Learned estimates of DFT results for materials that may not exist

ML-r2SCAN+rVV10 predicts that CdBi2 (space group C2/m) has an absorption of a small sphere in water (700 to 1350 nm) of 2.39 μm²/μm³.
ML-r2SCAN gives Ni2As (space group Pnma) an absorption of a small sphere in water (700 to 1350 nm) of 5.69 μm²/μm³.
ML-r2SCAN predicts that AgHfSi4 (space group C2/m) has an absorption of a small sphere in water (700 to 1350 nm) of 4.13 μm²/μm³.
ML-r2SCAN predicts that CaSc4GaCu4Ag2Au (space group Pmmn) has an absorption of a small sphere in water (700 to 1350 nm) of 5.88 μm²/μm³.
ML-r2SCAN gives Ca2YNi4Ga2 (space group P4mm) an absorption of a small sphere in water (700 to 1350 nm) of 6.18 μm²/μm³.
ML-r2SCAN predicts that V2CrIrN (space group P4/mmm) has an absorption of a small sphere in water (700 to 1350 nm) of 3.87 μm²/μm³.
ML-r2SCAN predicts that Ca4CuGe4Pt (space group Pnnm) has an absorption of a small sphere in water (700 to 1350 nm) of 6.08 μm²/μm³.
ML-r2SCAN gives Ba2MgPt3Zn4 (space group P-4m2) an absorption of a small sphere in water (700 to 1350 nm) of 5.40 μm²/μm³.
ML-r2SCAN predicts that Au9Ge2Te (space group P6/mmm) has an absorption of a small sphere in water (700 to 1350 nm) of 3.75 μm²/μm³.
ML-r2SCAN gives Ca6Ga6Si4PdAu (space group I4/mmm) an absorption of a small sphere in water (700 to 1350 nm) of 4.28 μm²/μm³.
ML-r2SCAN gives Sc8GeAs3Te4 (space group R-3m) an absorption of a small sphere in water (700 to 1350 nm) of 7.11 μm²/μm³.
ML-r2SCAN gives Ti5NiSn2 (space group Amm2) an absorption of a small sphere in water (700 to 1350 nm) of 4.96 μm²/μm³.
ML-r2SCAN+rVV10 predicts that La2Te3Bi3 (space group Pmmm) has an absorption of a small sphere in water (700 to 1350 nm) of 7.85 μm²/μm³.
ML-r2SCAN gives Pt9ZnIn2 (space group P4/mmm) an absorption of a small sphere in water (700 to 1350 nm) of 4.49 μm²/μm³.
ML-r2SCAN predicts that CaLaSi4 (space group C2/m) has an absorption of a small sphere in water (700 to 1350 nm) of 5.70 μm²/μm³.
ML-r2SCAN+rVV10 predicts that AuSn4Si3 (space group R3m) has an absorption of a small sphere in water (700 to 1350 nm) of 4.74 μm²/μm³.